Throughout this document, values are a machine-learned model's estimates of what the named functional would produce, not calculations or measurements. Some random noise has been added.

The estimated r2SCAN+rVV10 functional places the relaxed adhesion energy (work per area to split the interface, minimized over which surface keeps the impurity) for WO3(010) (monoclinic tungsten trioxide structure) covered first with 0.38 ML of P and then with Pt(001) (remark: this method failed a lab check: a work of adhesion's change between two substrates) at 0.6 J/m².
Estimated r2SCAN+rVV10 relaxed work of adhesion for Nb(110) deposited over 1.3e15 H atoms per square centimetre on B-type pentoxide-type Nb2O5(111) (remark: this method failed a lab check: a work of adhesion's change between two substrates): 1.1 J/m2.
The estimated r2SCAN+rVV10 functional places the work of separation (relaxed separated slabs minus the joined interface, per unit area, with the impurity on its preferred side) for In(101)/C-ended W2C(110) (ζ-Fe2N structure) with B at an areal density of 7.5 nm^-2 between film and substrate (remark: this method has passed no lab check, and failed one on pairs that react) at about 1.3 J/m2.
Estimated r2SCAN relaxed work of adhesion for Cu(111) on Mo2N(001) (anti-anatase structure) with an amount of Cl equivalent to 1/2 ML trapped beneath the film (remark: not checked against measurements): about 0.49 J/m².
